Rough figures, taken from calculations and perturbed at random

compound	space group	system	method	remark	result
WSe2	P63/mmc	interstitial Cl diffusion, bulk 2H, charge -1	approximate r2SCAN	r2SCAN's barrier changed by -0.29 eV from the smaller supercell to the larger, so it may not be converged in the cell's size	migration barrier (within the (0 0 1) plane) 1.63 eV
4H-SiC	-	nearest-neighbour configuration of a vacancy on the Si sublattice and the Ti-on-Si substitution	approximate HSE06	Ti_Si–v_Si can rearrange into a lower defect; v_Si can rearrange into a lower defect	binding energy (positive if they attract) (Ti_Si(0) + v_Si(-2) → Ti_Si–v_Si(-2)) 0.22 eV
wurtzite ZnO	-	F_O substitution next to a Si_Zn substitution	approximate HSE06	-	binding energy at E_F = mid-gap -1.64 eV
HfO2	Pca21	interstitial La atom in the +3 charge state, polar orthorhombic	approximate r2SCAN	In r2SCAN a form with the displaced host atom further from the guest, or the host further rearranged, lies up to 0.3 eV below the lowest compact form; The r2SCAN search in 96 sites also met a path whose top is at only about 2.9 eV	migration barrier (along [0 0 1]) 3.27 eV
α-Al2O3	R-3c	Hf on Al's site next to Mg on Al's site	approximate HSE06	-	transition level above valence band (0/-1) 7.29 eV
diamond cubic Si	-	Bi on Si's site next to N on Si's site	approximate HSE06	-	complex binding energy with E_F at mid-gap 1.75 eV
bixbyite In2O3	-	C replacing an O atom next to Ge on the In site	approximate HSE06	the host may rearrange around C_O–Ge_In(+5); C_O–Ge_In(+5) may not be converged; the host may rearrange around C_O(+4)	energy lowering upon pairing, C_O(+4) + Ge_In(+1) → C_O–Ge_In(+5) -0.31 eV
alpha-quartz GeO2	-	S on O's site	approximate HSE06	the host may rearrange around S_O(+2)	ε(+2/+1) referenced to the valence band edge 0.86 eV
rutile SnO2	-	single Al atom replacing Sn paired with the Sb_Sn substitutional defect at nearest-neighbour distance	approximate HSE06	-	binding energy (positive if they attract) (between neutral defects) 2.44 eV
rhombohedral LaAlO3	-	Mg at a site normally held by Al and Hf substituting for Al side by side	approximate HSE06	-	fixed-charge binding energy for Hf_Al(+1) + Mg_Al(-1) → Hf_Al–Mg_Al(0) -0.31 eV
beta-Ga2O3	C2/m	calcium replacing a gallium atom paired with a zinc atom occupying a gallium site	approximate HSE06	-	binding energy in the neutral charge state 0.18 eV
InGaZnO4	P2/m	single Ga atom replacing Zn as a nearest neighbour of substitutional Li on the Zn site, an ordered alloy	approximate HSE06	-	binding energy (positive if they attract) (Fermi level at the conduction band's bottom) 0.64 eV